Cs2CO3 (No. 14) / ML-r2SCAN meta-GGA / vibrational Helmholtz free energy at 600 K: -113 meV/atom